* Sc₃Co₂Zn₂ in C2/m: ML-r2SCAN ΔHf -0.25 eV/atom
* NaDySe₂ in R3̄m, sodium-site thulium (TmNa), optimal growth conditions for forming the defect: ML-r²SCAN+rVV10 with HSE06 band edges (remark: further charges may be stable) defect formation energy at mid-gap -1.54 eV
* ordered Sr₂Ni₂Sn₀.₄Ge₀.₆N in R3m: ML-r2SCAN ΔHf -0.58 eV/atom
* LaTi2BiAs in Fm-3m: ML-r2SCAN room-temperature resistivity 83 μΩ·cm